Surrogate-model predictions

Cmcm ScSi(111)/Fm$\bar{3}$m ThSe(100) junction
functional: ML-r2SCAN+rVV10
work of separation W$_{sep}$: 1.5 J m⁻²

Fm-3m Ag(111) on I4/mmm Sr3Ti2O7(001)
functional: ML-r2SCAN+rVV10
remark: this method failed a lab check: work of separation
work of separation W$_{sep}$: 0.7 J m⁻²

Fm$\bar{3}$m Pt(111)/Cmcm CaAg(010) junction
functional: ML-r2SCAN+rVV10
work of separation W$_{sep}$: 3.07 J m⁻²

Fm$\bar{3}$m Co(111)/Pm$\bar{3}$m NdZn(100) junction
functional: ML-r2SCAN+rVV10
work of separation W$_{sep}$: 3.2 J m⁻²

Fm$\bar{3}$m PtIn$_{2}$(110)/Pm$\bar{3}$m LuMg(110) junction
functional: ML-r2SCAN+rVV10
work of separation W$_{sep}$: 2.5 J m⁻²

P6$_{3}$/mmc BaAgSb(0001)/F$\bar{4}$3m AlSb(111)B junction
functional: ML-r2SCAN+rVV10
work of separation W$_{sep}$: 0.91 J m⁻²

P6$_{3}$/mmc C(0001)/R$\bar{3}$m Bi$_{2}$Te$_{2}$Se(0001) junction
functional: ML-r2SCAN+rVV10
remark: this method failed a lab check: work of separation
work of separation W$_{sep}$: 0.27 J m⁻²

Fd$\bar{3}$m HfMo$_{2}$(111)/P6/mmm CoSn(20$\bar{2}$1) junction
functional: ML-r2SCAN+rVV10
work of separation W$_{sep}$: 4 J m⁻²

Fm$\bar{3}$m Ag(111)/R$\bar{3}$m B(10$\bar{1}$1) junction
functional: ML-r2SCAN+rVV10
remark: this method failed a lab check: work of separation
work of separation W$_{sep}$: 2.39 J m⁻²

P21/m HfTe3(001) on Pnma Sr3GeO(100)
functional: ML-r2SCAN+rVV10
remark: this method failed a lab check: work of separation
work of separation W$_{sep}$: 1.16 J m⁻²

Cmc2$_{1}$ Ag$_{2}$GeS$_{3}$(100)/Fm$\bar{3}$m LuN(100) junction
functional: ML-r2SCAN+rVV10
work of separation W$_{sep}$: 0.76 J m⁻²

P$\bar{3}$m1 CaI$_{2}$(0001)/Fm$\bar{3}$m CaF$_{2}$(110) junction
functional: ML-r2SCAN+rVV10
work of separation W$_{sep}$: 0.21 J m⁻²

P6$_{3}$/mmc Re(0001)/P6/mmm YB$_{2}$(11$\bar{2}$0) junction
functional: ML-r2SCAN+rVV10
work of separation W$_{sep}$: 3.78 J m⁻²

P6/mmm ScB2(11-20) on Pm-3m ScRh3(100)
functional: ML-r2SCAN+rVV10
work of separation W$_{sep}$: 4.78 J m⁻²

Fm$\bar{3}$m CoSi$_{2}$(111)/P6$_{3}$/mmc K$_{3}$P(10$\bar{1}$0) junction
functional: ML-r2SCAN+rVV10
remark: this method failed a lab check: work of separation
work of separation W$_{sep}$: 0.83 J m⁻²

I4$_{1}$/amd Sn(110)/P6$_{3}$mc CdSe(10$\bar{1}$0) junction
functional: ML-r2SCAN+rVV10
remark: this method failed a lab check: work of separation
work of separation W$_{sep}$: 0.58 J m⁻²